Properties predicted by machine learning for real and hypothetical materials

Calculations on (Po,Eu)O$_x$-inserted amorphous SiO$_2$/HfO$_2$ (inserted cations: 75% Po, 25% Eu) with ML-r2SCAN meta-GGA (remark: a learned potential made the glass; this method failed a lab check; the HfO2 is largely crystalline) yield a threshold shift of -0.819 V.
Calculations on an amorphous SiO$_2$/HfO$_2$ gate stack with 3.6×10¹⁴ cations/cm² in its TaO_x dipole layer with ML-r2SCAN meta-GGA (remark: a learned potential made the glass; this method failed a lab check; the HfO2 is largely crystalline) yield a threshold shift of -0.220 V.
With ML-r2SCAN meta-GGA, we obtain for (Ho,Th)O$_x$-inserted amorphous SiO$_2$/HfO$_2$ (inserted cations: 50% Ho, 50% Th) (remark: a learned potential made the glass; this method failed a lab check; the HfO2 is largely crystalline) a threshold shift of -0.347 V.
Calculations on amorphous SiO2/HfO2 with an oxide layer of 50% Ba and 50% Nd with ML-r2SCAN meta-GGA (remark: a learned potential made the glass; this method failed a lab check; the HfO2 is largely crystalline) yield a threshold shift of -1.039 V.
With ML-r2SCAN meta-GGA, we obtain for (Y,Ta)O$_x$-inserted amorphous SiO$_2$/HfO$_2$ (inserted cations: 75% Y, 25% Ta) (remark: a learned potential made the glass; this method failed a lab check; the HfO2 is largely crystalline) a threshold shift of -0.284 V.
Calculations on (Ti,Y)O$_x$-inserted amorphous SiO$_2$/HfO$_2$ (inserted cations: 50% Ti, 50% Y) with ML-r2SCAN meta-GGA (remark: a learned potential made the glass; this method failed a lab check; the HfO2 is largely crystalline) yield a threshold shift of -0.182 V.
Calculations on (Ta,La)O$_x$-inserted amorphous SiO$_2$/HfO$_2$ (inserted cations: 75% Ta, 25% La) with ML-r2SCAN meta-GGA (remark: a learned potential made the glass; this method failed a lab check; the HfO2 is largely crystalline) yield a threshold shift of -0.264 V.
With ML-r2SCAN meta-GGA, we obtain for (Al,B)O$_x$-inserted amorphous SiO$_2$/HfO$_2$ (inserted cations: 75% Al, 25% B) (remark: a learned potential made the glass; this method failed a lab check; the HfO2 is largely crystalline) a threshold shift of 0.136 V.
With ML-r2SCAN meta-GGA, we obtain for (Gd,W)O$_x$-inserted amorphous SiO$_2$/HfO$_2$ (inserted cations: 50% Gd, 50% W) (remark: a learned potential made the glass; this method failed a lab check; the HfO2 is largely crystalline) a threshold shift of -0.251 V.
With ML-r2SCAN meta-GGA, we obtain for (Cs,V)O$_x$-inserted amorphous SiO$_2$/HfO$_2$ (inserted cations: 50% Cs, 50% V) (remark: a learned potential made the glass; this method failed a lab check; the HfO2 is largely crystalline) a threshold shift of -1.273 V.
Calculations on the a-SiO$_2$/a-HfO$_2$ heterostructure with a ternary oxide interlayer of 50 cation% B and 50 cation% Na at a cation sheet density of 10.9×10¹⁴ cm⁻² with ML-r2SCAN meta-GGA (remark: a learned potential made the glass; this method failed a lab check; the HfO2 is largely crystalline) yield a threshold shift of -1.098 V.
Calculations on amorphous SiO2/HfO2 with an oxide layer of 75% La and 25% Sc with ML-r2SCAN meta-GGA (remark: a learned potential made the glass; this method failed a lab check; the HfO2 is largely crystalline) yield a threshold shift of -0.540 V.
With ML-r2SCAN meta-GGA, we obtain for (Sm,B)O$_x$-inserted amorphous SiO$_2$/HfO$_2$ (inserted cations: 75% Sm, 25% B) (remark: a learned potential made the glass; this method failed a lab check; the HfO2 is largely crystalline) a threshold shift of -0.404 V.
Calculations on a-SiO$_2$/a-HfO$_2$ (Pb oxide layer) with ML-r2SCAN meta-GGA (remark: a learned potential made the glass; this method failed a lab check; the HfO2 is largely crystalline) yield a threshold shift of -0.914 V.
With ML-r2SCAN meta-GGA, we obtain for (Gd,Tb)O$_x$-inserted amorphous SiO$_2$/HfO$_2$ (inserted cations: 75% Gd, 25% Tb) (remark: a learned potential made the glass; this method failed a lab check; the HfO2 is largely crystalline) a threshold shift of -0.440 V.
Calculations on (Na,Sn)O$_x$-inserted amorphous SiO$_2$/HfO$_2$ (inserted cations: 75% Na, 25% Sn) with ML-r2SCAN meta-GGA (remark: a learned potential made the glass; this method failed a lab check; the HfO2 is largely crystalline) yield a threshold shift of -1.262 V.
With ML-r2SCAN meta-GGA, we obtain for (Sr,Y)O$_x$-inserted amorphous SiO$_2$/HfO$_2$ (inserted cations: 75% Sr, 25% Y) (remark: a learned potential made the glass; this method failed a lab check; the HfO2 is largely crystalline) a threshold shift of -1.012 V.
With ML-r2SCAN meta-GGA, we obtain for (Eu,Nd)O$_x$-inserted amorphous SiO$_2$/HfO$_2$ (inserted cations: 50% Eu, 50% Nd) (remark: a learned potential made the glass; this method failed a lab check; the HfO2 is largely crystalline) a threshold shift of -0.509 V.
With ML-r2SCAN meta-GGA, we obtain for (Ba,Te)O$_x$-inserted amorphous SiO$_2$/HfO$_2$ (inserted cations: 75% Ba, 25% Te) (remark: a learned potential made the glass; this method failed a lab check; the HfO2 is largely crystalline) a threshold shift of -1.191 V.
Calculations on (P,Sc)O$_x$-inserted amorphous SiO$_2$/HfO$_2$ (inserted cations: 50% P, 50% Sc) with ML-r2SCAN meta-GGA (remark: a learned potential made the glass; this method failed a lab check; the HfO2 is largely crystalline) yield a threshold shift of -0.279 V.
With ML-r2SCAN meta-GGA, we obtain for (Sr,Yb)O$_x$-inserted amorphous SiO$_2$/HfO$_2$ (inserted cations: 75% Sr, 25% Yb) (remark: a learned potential made the glass; this method failed a lab check; the HfO2 is largely crystalline) a threshold shift of -0.976 V.
With ML-r2SCAN meta-GGA, we obtain for (Li,Sc)O$_x$-inserted amorphous SiO$_2$/HfO$_2$ (inserted cations: 50% Li, 50% Sc) (remark: a learned potential made the glass; this method failed a lab check; the HfO2 is largely crystalline) a threshold shift of -0.590 V.
Calculations on a-SiO$_2$/a-HfO$_2$ (P oxide layer) with ML-r2SCAN meta-GGA (remark: a learned potential made the glass; this method failed a lab check; the HfO2 is largely crystalline) yield a threshold shift of -0.478 V.
Calculations on amorphous SiO2/HfO2 with an oxide layer of Nb, at 10.9×10¹⁴ cations/cm² with ML-r2SCAN meta-GGA (remark: a learned potential made the glass; this method failed a lab check; the HfO2 is largely crystalline) yield a threshold shift of -0.238 V.